Machine-learning estimates, not calculations

Compound & Space group & Case & Functional & Migration barrier [eV] \\
\hline
Y2O3 & Ia-3 & migration of the Hf_Y–Va_Y pair, bixbyite, q=-2 & ML-estimated HSE06 & 3.25 \\
In2O3 & Ia-3 & migration of the Mn_In–Va_In pair, bixbyite, q=-3 & ML-predicted HSE06 & 2.03 \\
Al2O3 & C2/m & interstitial Ta diffusion, θ-phase, q=+2 & ML-predicted HSE06 & 1.58 \\
AlN & - & migration of the Ni_Al–Va_Al pair, q=-2 & ML-HSE06 & 2.62 \\
InGaZnO4 & P2/m & interstitial Ca diffusion, ordered crystalline, q=+2 & ML-estimated r²SCAN & 1.15 \\
Ge & Fd-3m & Ga migration by the vacancy mechanism, diamond-cubic, on Ge's site, paired with a vacancy of Ge, charge 0 & ML-predicted HSE06 & 1.03 \\
Pt & - & migration of the Au_Pt–Va_Pt pair & ML-predicted r²SCAN & 1.43 \\
SiC & P63mc & As migration by the interstitial mechanism, 4H, charge 0 & ML-r²SCAN & 1.67 \\